Sb3AsS6 in No. 6, missing antimony atom, at the allowed chemical potentials that minimize its formation energy
functional: ML-r2SCAN+rVV10 with HSE06 band edges
remark: further charges may be stable
energy of formation for net charge 0 with the electron chemical potential at the VBM: 1.30 eV